# A fitted model's guesses

| crystal | method | remark | electron barrier from the first layer into the second [eV] |
|---|---|---|---|
| interface of In0.375Al0.625P0.9375Sb0.0625 with Si1−xGex (x = 0.5625), coherently strained to (001)-oriented GaAs | ML-HSE06+SOC | this method failed a lab check | -0.17 |
| interface of In0.875Al0.125As0.9375P0.0625 with InAs1−xPx (x = 0.1875), coherently strained to (001)-oriented GaSb | ML-HSE06+SOC | this method failed a lab check | -0.10 |
| interface of InxAl1−xP (x = 0.5625) with InxAl1−xAs (x = 0.1875), coherently strained to (001)-oriented GaAs | ML-HSE06+SOC | this method failed a lab check | -0.01 |
| interface of GaAs1−xSbx (x = 0.625) with AlAs, coherently strained to (001)-oriented GaAs | ML-HSE06+SOC | this method failed a lab check | -0.14 |